Estimated by a model fitted to DFT

* Ta (110)/Gd3BiO3 (20-1) junction: ML-r²SCAN+rVV10 (remark: this method failed a lab check: work of separation) interface separation energy 2.87 J m-2
* Ni (111)/TaNi2 (110) junction: ML-r²SCAN+rVV10 interface separation energy 4.81 J m-2
* Nb (111)/Si (110) junction: ML-r²SCAN+rVV10 (remark: this method failed a lab check: work of separation) interface separation energy 4.35 J m-2
* I-43d Cu15Si4(100) on P42/mnm MgSb2O6(100): ML-r²SCAN+rVV10 (remark: this method failed a lab check: work of separation) interface separation energy 1.88 J m-2
* Ta2Se (001)/ZrB12 (100) junction: ML-r²SCAN+rVV10 interface separation energy 0.66 J m-2
* Rh (111)/IrGe (011) junction: ML-r²SCAN+rVV10 interface separation energy 3.53 J m-2
* Ta3Al2C (100)/TlAlF4 (001) junction: ML-r²SCAN+rVV10 (remark: this method failed a lab check: work of separation) interface separation energy 1.01 J m-2
* Ti5Se4 (110)/hexagonal C (0001) junction: ML-r²SCAN+rVV10 interface separation energy 0.35 J m-2
* Al (111)/LaZn5 (0001) junction: ML-r²SCAN+rVV10 interface separation energy 2.3 J m-2
* 4H SiC(10-10) on P-31m CaSb2O6(11-20): ML-r²SCAN+rVV10 interface separation energy 3.02 J m-2
* Pm-3m NiAl(110) on R3m MoS2(0001): ML-r²SCAN+rVV10 (remark: this method failed a lab check: work of separation) interface separation energy 0.53 J m-2
* Co(0001) on KBr(001) (rock salt structure): ML-r²SCAN+rVV10 (remark: this method failed a lab check: a work of adhesion's change between two substrates) work of interfacial separation per unit area 0.42 J m-2